Surrogate-model predictions

ML-estimated HSE06 gives Lu substituting for Hf next to Mo substituting for Hf in monoclinic HfO2 a binding energy of the +1 complex of 0.55 eV.